Machine-learning estimates, not calculations

| Crystal | Space group | Case | Functional | Result |
|---|---|---|---|---|
| gallium mononitride | - | nearest-neighbor Ba(Ga)–Sb(Ga) pair | estimated DFT-HSE06 | E_bind (positive if bound) for neutral pair from neutral constituents 3.1 eV |
| C | Fd-3m | N on C's site next to interstitial Ni | ML-DFT-HSE06 | E_bind (positive if bound) for N(C)^{+1} + Ni(i)^{0} ⇌ (N(C)-Ni(i))^{+1} 0.85 eV |